Machine-learning estimates, not calculations

Ge in Fd-3m, migration of interstitial Cu, diamond-cubic, charge +2
functional: surrogate r2SCAN
migration enthalpy: 0.19 eV

Ga2O3 in C2/m, vacancy-mediated arsenic diffusion, β-phase, on Ga's site, paired with a vacancy of Ga, charge -1
functional: ML-predicted r2SCAN
migration enthalpy: 3.22 eV

zinc-blende ZnSe, Ta_Zn substitution next to a Ni_i interstitial
functional: ML-HSE06
remark: shallow levels aren't counted
ε(0/-1) referenced to the valence band edge: 2.28 eV

ZnTe in F-43m, Mn at a site normally held by Zn as a nearest neighbour of Re substituting for Zn
functional: surrogate HSE06
binding energy (positive if they attract) (Mn_Zn(0) + Re_Zn(+1) → Mn_Zn–Re_Zn(+1)): 0.27 eV

wurtzite AlN, Sc_Al-Sn_Al complex
functional: ML-predicted HSE06
binding energy associated with Sc_Al(0) + Sn_Al(+1) → Sc_Al–Sn_Al(+1): -0.02 eV

low quartz (SiO2), nearest-neighbor pair of interstitial O and a B_Si substitution
functional: ML-estimated HSE06
binding energy (positive if they attract) (between neutral defects): 1.99 eV

monoclinic ZrO2 in P21/c, Ag_Zr-Cl_O pair
functional: surrogate HSE06
remark: shallow levels aren't counted
CBM-referenced depth of ε(+3/+1): 4.52 eV

hexagonal La2O3, nearest-neighbor pair of interstitial K and Zn substituting for La
functional: ML-HSE06
pair binding energy at total charge 0: 0.79 eV

c-Si, O at an interstitial site immediately neighbouring Ag at a site normally held by Si
functional: ML-predicted HSE06
remark: shallow levels aren't counted
+1/0 level relative to the VBM: 0.3 eV

SnO, interstitial Pd atoms carrying total charge +1, tetragonal
functional: surrogate r2SCAN
migration barrier: 0.67 eV

bulk 2H-MoS2, nearest-neighbour pair of a single F atom replacing S and the Nb_Mo substitutional defect
functional: surrogate HSE06
neutral binding energy: 1.35 eV

fluorite CaF2, Si_Ca-Zr_Ca complex
functional: surrogate HSE06
binding energy (positive if they attract) (Si_Ca(0) + Zr_Ca(0) → Si_Ca–Zr_Ca(0)): 1.33 eV

cubic diamond (C), nickel interstitial beside nitrogen replacing a carbon atom
functional: ML-estimated HSE06
energy lowering upon pairing, N_C(-1) + Ni_i(0) → N_C–Ni_i(-1): 2.32 eV

zircon-type ZrSiO4, extra Li atom between lattice sites paired with B occupying one Si site at nearest-neighbour distance
functional: ML-HSE06
binding energy (positive if they attract) (between neutral defects): 6.03 eV

4H-SiC, Ge substituting for Si adjacent to substitutional In on the C site
functional: ML-predicted HSE06
binding energy of the neutral pair: 0.06 eV

zinc-blende GaSb in F-43m, In on Ga's site next to Te on Sb's site
functional: estimated HSE06
binding energy of the pair in charge state +1: 0.09 eV